Q: What does ML-GGA-PBEsol give for Ca3Zr3FeGaBi in P-6?
A: The ΔH_f is -0.3 eV atom⁻¹.

Task: estimate the ML-r2SCAN meta-GGA result for TaMn2P in Cmcm.
Answer: ΔH_f -0.5 eV atom⁻¹

Task: estimate the ML-r²SCAN+U result for MgMnScO4 in C2/c.
Answer: ΔH_f -3.0 eV atom⁻¹

Task: estimate the ML-r2SCAN meta-GGA result for LiFe2Co4Ir8Ru10 in I4/mmm.
Answer: ΔH_f 0.0 eV atom⁻¹

Q: What does ML-HSE06 hybrid DFT give for CeGaCl6 in P2/c?
A: The ΔH_f is -2.0 eV atom⁻¹.

Q: What does ML-r2SCAN meta-GGA give for Pd6In2Bi in P-62m?
A: The ΔH_f is -0.4 eV atom⁻¹.

Task: estimate the ML-r2SCAN meta-GGA result for CoAsTe in Pbca.
Answer: ΔH_f -0.2 eV atom⁻¹

Q: What does ML-r2SCAN meta-GGA give for Ti6LaSn2 in P-62m?
A: The ΔH_f is -0.2 eV atom⁻¹.